Machine-learning estimates, not calculations

Calculations on Mo-site As with an adjacent Mo vacancy in Mo in Im-3m (bcc) with estimated r2SCAN yield a migration barrier of 1.56 eV.

With estimated r2SCAN, we obtain for Sb substituting Ge and migrating via a Ge vacancy with charge 0 in germanium a hopping barrier for long-range diffusion of 0.91 eV.

Calculations on vanadium migration by the interstitial mechanism in GaAs in F-43m (zinc-blende, charge 0) with estimated hybrid DFT (HSE06) yield a migration barrier of 1.16 eV.

With ML-r2SCAN, we obtain for the Sb interstitial in charge state -1 in zinc-blende ZnS a rate-limiting migration barrier of 0.83 eV.